crystal & symmetry & system & functional & remark & result \\
\hline
TlInNpBr$_{6}$ & #163 & - & ML-r²SCAN+rVV10 & - & hole mass 1.26 m_e \\
a-Zn$_{0.67}$Ba$_{0.2}$La$_{0.13}$O$_{x}$ & - & - & ML-r²SCAN+rVV10 & a learned potential made the glass & formation energy -2.15 eV/atom \\
BaF$_{2}$(111) on a LaOF(001) substrate & - & - & ML-r²SCAN+rVV10 with HSE06 band edges & - & valence offset (film less substrate) -2.98 eV \\
Sc$_{2}$Be$_{2}$Pb & #65 & - & ML-r2SCAN & - & shear modulus 56 GPa \\
Sr$_{5}$YO$_{6}$ & #12 & neutral oxygen vacancy defect ($\mathrm{v_{O}}$), O-rich regime & ML-r²SCAN+rVV10 & - & formation energy 7.03 eV \\
CrTaO$_{4}$ & #109 & - & ML-r²SCAN+U and HSE06 & - & static dielectric constant 27.2 \\
Nb$_{3}$Ir/O-terminated diamond(100) interface & - & - & ML-r²SCAN with HSE06 band edges & this method failed a lab check & electron barrier 3.35 eV \\
amorphous Mo21Se79 & - & - & ML-r²SCAN+rVV10 & a learned potential made the glass & density 4.71 g/cm³ \\
amorphous Sn78Ge13Al9 oxide & - & - & ML-r²SCAN with HSE06's shift & a learned potential made the glass; this method failed a lab check & predicted Tauc gap 2.43 eV \\
P41212 TeO2(110) on P212121 BaSiO3(001) & - & - & ML-r²SCAN+rVV10 & this method failed a lab check & work of separation 0.76 J/m² \\
RbCd$_{4}$P$_{3}$ & #25 & temperature: 300 & ML-r²SCAN+rVV10 & - & mean lattice thermal conductivity with one isotope of each element at 300 K by the Boltzmann equation in r2SCAN 0.97 W/(m K) \\
Zn3Lu on amorphous SiO2 & - & - & ML-r2SCAN & a learned potential made the glass & unrelaxed work of separation 1.21 J/m² \\
P4/nmm HfSiS(001) on F-43m BP(110) & - & - & ML-r²SCAN+rVV10 with HSE06 band edges & this method failed a lab check & electron barrier 0.96 eV \\
Ni$_{4}$O$_{4}$F(1$\bar{1}$0) surface & #2 & - & ML-r²SCAN+U+rVV10 & - & ionization energy 5.67 eV \\
Cd$_{2}$ZnSe$_{3}$ & #9 & - & ML-r2SCAN & - & formation energy -0.78 eV per atom \\
NbIr(101)/trigonal GeO$_{2}$(10$\bar{1}$0), lattice match 2 & - & - & ML-r²SCAN+rVV10 with HSE06 band edges & this method failed a lab check & electron barrier 1.00 eV \\
a-Ge–Sb–Se–S (7 at.% Ge, 23 at.% Sb, 61 at.% Se and 9 at.% S) & - & - & ML-r2SCAN & a learned potential made the glass & static dielectric constant 17.5 \\
YFe$_{2}$Br$_{8}$ & #8 & - & ML-r²SCAN+U+rVV10 & - & hole mass 15.9 m_e \\
CuInSeS & #160 & - & ML-r2SCAN & - & predicted band gap 0.00 eV \\
MgAs$_{2}$O$_{6}$ & #60 & - & ML-r²SCAN, quasi-harmonic to first order & - & mean linear thermal expansion at 300 K by r2SCAN 6.6 10⁻⁶/K \\
HoZnNiPdRh & #99 & - & ML-r2SCAN & 4f levels left out & predicted band gap 0.00 eV \\
Th$_{3}$Ga$_{2}$S$_{2}$ & #166 & - & ML-r²SCAN, quasi-harmonic to first order & - & mean linear thermal expansion at 300 K by r2SCAN 9.6 10⁻⁶/K \\
Ca2PbO4 & P4122 & Li on Ca's site, in the growth that favours it most & ML-r²SCAN with HSE06 band edges & further charges may be stable & formation energy with Fermi level in mid gap 1.44 eV \\
TiSbTe & #71 & - & ML-r2SCAN & - & plasma frequency 1.18 eV \\